Learned estimates of DFT results for possibly hypothetical materials (not first-principles results)

ML-r²SCAN+rVV10 with HSE06 band edges run on CaTiSiO5 (100)/ZnTe (111)B heterojunction finished: valence band offset ΔEv (positive if lower in ZnTe) = -3.8 eV
ML-r²SCAN+rVV10 with HSE06 band edges run on Li3NbO4 (110)/SiO2 (100) [I-42d] heterojunction, coincidence cell 2 finished: valence band offset ΔEv (positive if lower in SiO2) = 1.1 eV